Estimated by a model fitted to DFT

| formula | theory | remark | work of separation (WoS) [J/m^2] |
|---|---|---|---|
| orthorhombic BeO₂H₂(011) covered by cubic Li(111) | ML-r2SCAN+rVV10 | this method failed a lab check: work of separation | 0.7 |
| cubic PrB₆(111) covered by hexagonal WC(101̄0) | ML-r2SCAN+rVV10 | - | 3.01 |